Neural-network predictions for real and hypothetical materials.

Formula; Space group; Theory; Refractive index at 589 nm (across c)
Ge3PS4F3; R3; ML-r2SCAN shifted to the HSE06 gap; 2.17
Ag₃SSe₃Ta; R3m, No. 160; ML-r2SCAN shifted to the HSE06 gap; 2.54
O₁₂P₄Rb₂Zn; I4̄, No. 82; ML-r2SCAN shifted to the HSE06 gap; 1.55
Br₄K₇O₄Sb; P4/nmm, No. 129; ML-r2SCAN+rVV10 shifted to the HSE06 gap; 1.66
K3Rb3CdBiCl11; R-3; ML-r2SCAN+rVV10 shifted to the HSE06 gap; 1.75
BaIO₆Sm; P3̄1c, No. 163; ML-r2SCAN shifted to the HSE06 gap; 1.83
AsI₂LiMg₂; P3̄m1, No. 164; ML-r2SCAN+rVV10 shifted to the HSE06 gap; 2.56
CdCl₆LiSc; P3̄1c, No. 163; ML-r2SCAN+rVV10 shifted to the HSE06 gap; 1.88
CsTlSe; P4/nmm; ML-r2SCAN+rVV10 shifted to the HSE06 gap; 3.00
Bi₂SeTe₂; R3m, No. 160; ML-r2SCAN shifted to the HSE06 gap+SOC; 5.25
Ba2AmTaO6; R-3; ML-r2SCAN shifted to the HSE06 gap; 2.09
CaPo₃Sr₂; P3̄m1, No. 164; ML-r2SCAN shifted to the HSE06 gap+SOC; 3.13
Bi₂SSe₂; I4/mmm, No. 139; ML-r2SCAN shifted to the HSE06 gap+SOC; 4.99
GeInS₃; P3̄1m, No. 162; ML-r2SCAN+rVV10 shifted to the HSE06 gap; 2.94
NdS₂Tl; R3̄m, No. 166; ML-r2SCAN+rVV10 shifted to the HSE06 gap; 2.74
calcium stannate; R3̄c, No. 167; ML-r2SCAN shifted to the HSE06 gap; 1.94